# Neural-network predictions for real and hypothetical materials (not simulated directly)

CsGa9Pd5Au8 in P-3m1; ML-r2SCAN; real dielectric function ε1(633 nm): -10
Cu-Zn-Ga compound CuZn₂Ga₈ in C2/m; ML-r2SCAN; real dielectric function ε1(633 nm): -29
Hf-Cu-Zn compound HfCuZn₂ in Cmcm; ML-r2SCAN; real dielectric function ε1(633 nm): -2
Bi3MoPt5AuO4 in P-6m2; ML-r2SCAN+rVV10; real dielectric function ε1(633 nm): 5
PdGaSnBi in Pmmm; ML-r2SCAN+rVV10; real dielectric function ε1(633 nm): -19
Mg-Hf-Pd compound MgHf₂Pd₉ in P4/mmm; ML-r2SCAN; real dielectric function ε1(633 nm): 21
Ca-Rh-In compound Ca₃Rh₄In₂ in C2/m; ML-r2SCAN; real dielectric function ε1(633 nm): -3
Ta-Ru compound Ta₃Ru in Pm-3n; ML-r2SCAN; real dielectric function ε1(633 nm): 1
Mg-Pd-Zn compound Mg₅PdZn₂ in I4/mcm; ML-r2SCAN; real dielectric function ε1(633 nm): -27
Mg-Co-Zn compound MgCo₂Zn₆ in P-3m1; ML-r2SCAN; real dielectric function ε1(633 nm): 0
Y-Au compound YAu₁₃ in Fm-3c; ML-r2SCAN; real dielectric function ε1(633 nm): -11
Mn-Pt-Cu compound MnPtCu in Pmm2; ML-r2SCAN; real dielectric function ε1(633 nm): 2
La-Ni-Al compound LaNi₂Al₂ in P4/nmm; ML-r2SCAN; real dielectric function ε1(633 nm): -5
manganese titanium sulfide MnTiS₄ in C2/m; ML-r2SCAN+rVV10; real dielectric function ε1(633 nm): 7
calcium cobalt iron phosphide CaCoFeP₂ in Cm; ML-r2SCAN; real dielectric function ε1(633 nm): 1
lanthanum ruthenium antimonide La₆RuSb₂ in P-62m; ML-r2SCAN+rVV10; real dielectric function ε1(633 nm): 1
Cr-Fe-Ir compound CrFe₃Ir₄ in I4/mmm; ML-r2SCAN; real dielectric function ε1(633 nm): 0
Hf₁₆Ga₉AgBi₃Ir₃ in Pmm2; ML-r2SCAN; real dielectric function ε1(633 nm): 4
scandium palladium oxide ScPd₅O₂ in Pbam; ML-r2SCAN; real dielectric function ε1(633 nm): 3
CuAsTe3 in P21/m; ML-r2SCAN+rVV10; real dielectric function ε1(633 nm): 2
Sc-Co-Ga compound Sc₃Co₃Ga₈ in Immm; ML-r2SCAN; real dielectric function ε1(633 nm): 4
TaAuBe in Pnma; ML-r2SCAN; real dielectric function ε1(633 nm): 1
Sc-Hf-Al compound Sc₂Hf₂Al in I4/mmm; ML-r2SCAN; real dielectric function ε1(633 nm): -4
zirconium rhodium boride Zr₂RhB₆ in Pbam; ML-r2SCAN; real dielectric function ε1(633 nm): 3